Compound & Symmetry & Theory & Remark & Estimated volume deformation potential of the minimum direct band gap [eV] \\
\hline
Ba₆Co₆FO₁₆ & Cm, monoclinic & ML-r2SCAN+U & - & 1.4 \\
Sb₁₄Se₈Te₁₃ & R3̄, rhombohedral & ML-r2SCAN+rVV10 & - & 2.8 \\
AgF₆RhSr & P312, trigonal & ML-DFT-r2SCAN & - & 0.0 \\
Tl2GeCl6 & Fm-3m & ML-r2SCAN+rVV10 & - & 2.6 \\
Cl₈CuSb₂ & C2/m, monoclinic & ML-r2SCAN+rVV10 & - & 0.9 \\
K3Sm2(NH2)9 & R-3c & ML-DFT-r2SCAN & 4f levels left out & -3.2 \\
In₂MoO₈Sn & Cmmm, orthorhombic & ML-DFT-r2SCAN & - & -2.3 \\
Ga₂HgS₂Se₂ & C2, monoclinic & ML-DFT-r2SCAN & - & -1.9 \\
MgO₅Te₂ & P2₁/c, monoclinic & ML-DFT-r2SCAN & - & 2.3 \\
F₆HgZn₂ & P2₁/c, monoclinic & ML-DFT-r2SCAN & - & -0.5 \\
F₂FrIO₂ & Pca2₁, orthorhombic & ML-DFT-r2SCAN & - & 2.0 \\
Ni₂O₉V₄ & Cc, monoclinic & ML-r2SCAN+U & - & 1.6 \\
Sb₂Zn & C2/c, monoclinic & ML-r2SCAN+rVV10 & - & -1.5 \\
Br₆GaNaSn₂ & R3, rhombohedral & ML-r2SCAN+rVV10 & - & 2.8 \\
CuF₆Y & R3̄, rhombohedral & ML-DFT-r2SCAN & - & -0.3 \\
O₃PtSr & P1̄, triclinic & ML-DFT-r2SCAN & - & -0.9 \\
BeAlAsTe & P3m1 & ML-r2SCAN+rVV10 & - & 0.4 \\
AcBa₂CuF₉ & C222₁, orthorhombic & ML-DFT-r2SCAN & - & 1.4 \\
Ag₄AlF₇ & C2/m, monoclinic & ML-DFT-r2SCAN & - & 0.5 \\
Te14H14As2NiO5S2 & P-1 & ML-r2SCAN+rVV10 & - & 1.5 \\
Cu₂O₄RaSr & Amm2, orthorhombic & ML-DFT-r2SCAN & - & 0.1 \\
Ba₂Ga₇O₁₈ & P1̄, triclinic & ML-r2SCAN+U & - & -0.3 \\
Ba₆S₁₅Sn₃Sr₇Te & P2/m, monoclinic & ML-r2SCAN+rVV10 & - & 3.4 \\
AuLaO & R3̄m, rhombohedral & ML-DFT-r2SCAN & - & 0.8 \\
Ba₂LaO₆V & Cmc2₁, orthorhombic & ML-DFT-r2SCAN & - & 1.7 \\
La2CoZrO6 & C2/m & ML-r2SCAN+U & - & 2.8 \\
CoMgO₄Ti & Pnma, orthorhombic & ML-r2SCAN+U & - & 2.4 \\
CuF₆Mn & R3̄, rhombohedral & ML-r2SCAN+U & - & -0.1 \\
Be₃O₁₂SeSi₃Sr₄ & P4̄3n, cubic & ML-DFT-r2SCAN & - & -6.0 \\
Ca₃Se₄Zn & P4/mmm, tetragonal & ML-r2SCAN+rVV10 & - & -0.5 \\
AgCaLaS₃ & P2₁/m, monoclinic & ML-DFT-r2SCAN & - & 1.7 \\
Ba₂BeO₁₂Te₃ & R3̄m, rhombohedral & ML-DFT-r2SCAN & - & -6.9 \\